These calculated values have been blurred a little, so none is exact

## B4 zinc monoxide, Na dopant on a Zn site next to a Li dopant on a Zn site
approximate HSE06 hybrid DFT results
remark: a level of Li_Zn(0) may be missing; Li_Zn probably holds its hole too weakly here; a level of Na_Zn may be missing
pair binding energy (energy cost of separating the pair) for p-type limit, EF = Ev: 0.26 eV

## rocksalt magnesium monoxide (Fm3̄m, No. 225), migration of the H interstitial, 1+ charge state
approximate r2SCAN meta-GGA results
Em (3D): 0.01 eV

## wurtzite aluminium nitride (P6₃mc, No. 186), Ge dopant on an Al site next to a Ge dopant on an Al site
approximate HSE06 hybrid DFT results
pair binding energy (energy cost of separating the pair) for neutral defects: 1.78 eV

## α-aluminum(III) oxide (R3̄c, No. 167), C dopant on an O site
approximate HSE06 hybrid DFT results
transition level (+2/0) above Ev: 2.73 eV

## 3C-carborundum (F4̄3m, No. 216), migration of the K interstitial, 1+ charge state, unpaired electrons: 2
approximate r2SCAN meta-GGA results
remark: If the spin changes on the way, to 0 unpaired electrons, the barrier in r2SCAN could be as low as 1.42 eV; If the spin changes on the way, to 0 unpaired electrons, the barrier in HSE06 could be as low as 1.24 eV
Em (3D): 1.46 eV

## β-gallium sesquioxide, Cl dopant on an O site next to an Al dopant on a Ga site
approximate HSE06 hybrid DFT results
pair binding energy (energy cost of separating the pair) for n-type limit, EF = Ec: -0.14 eV

## zincblende zinc monosulfide, Al dopant on a Zn site next to an Ag dopant on a Zn site
approximate HSE06 hybrid DFT results
pair binding energy (energy cost of separating the pair) for p-type limit, EF = Ev: -0.47 eV

## monoclinic HfO2 (P21/c), Y on Hf's site next to Zr on Hf's site
approximate HSE06 hybrid DFT results
donor level (+1/0) above Ev: -0.03 eV

## rutile germanium(IV) oxide (P4₂/mnm, No. 136), migration of the Ti interstitial, 4+ charge state
approximate r2SCAN meta-GGA results
remark: In r2SCAN a form with the displaced host atom further from the guest, or the host further rearranged, lies up to 0.3 eV below the lowest compact form
ΔEm ([0 0 1] direction): 0.91 eV

## B3 aluminium arsenide, Te dopant on an As site next to a Si dopant on an Al site
approximate HSE06 hybrid DFT results
pair binding energy (energy cost of separating the pair) for neutral defects: 1.32 eV

## fluorite-type nickel disilicide (Fm3̄m, No. 225), Va(Ni)-mediated Cu(Ni) diffusion
approximate r2SCAN meta-GGA results
remark: In r2SCAN the search met a form with two or more host atoms on other elements' sites, 2.9 eV under the path's top
Em (3D): 3.33 eV

## zincblende gallium monoarsenide, Si dopant on a Ga site next to a Si dopant on a Ga site
approximate HSE06 hybrid DFT results
pair binding energy (energy cost of separating the pair) for (Si(Ga)–Si(Ga))⁺² formed from Si(Ga)⁺¹ + Si(Ga)⁺¹: -0.68 eV

## beta-trisilicon tetranitride (P6₃/m, No. 176), interstitial O atom next to a B dopant on a Si site
approximate HSE06 hybrid DFT results
remark: B_Si–O_i(0) can rearrange into a lower defect; B_Si–O_i can rearrange into a lower defect
pair binding energy (energy cost of separating the pair) for neutral defects: 1.24 eV

## zincblende cadmium(II) telluride (F4̄3m, No. 216), In dopant on a Cd site next to an As dopant on a Te site
approximate HSE06 hybrid DFT results
pair binding energy (energy cost of separating the pair) for neutral defects: 1.75 eV

## monoclinic zirconium(IV) oxide (P2₁/c, No. 14), Hf dopant on a Zr site next to a Ca dopant on a Zr site
approximate HSE06 hybrid DFT results
pair binding energy (energy cost of separating the pair) for n-type limit, EF = Ec: 0.04 eV

## YF3 (Pnma), Sn migration by the interstitial mechanism, orthorhombic, charge 0
approximate r2SCAN meta-GGA results
ΔEm ([0 1 0] direction): 0.84 eV